Machine-learning estimates, not calculations

ML-estimated HSE06 gives a nearest-neighbor In(C)–Se(Si) pair in 4H-silicon carbide (remark: shallow levels aren't counted) a charge-state transition level (0/-) under the CBM of 0.48 eV.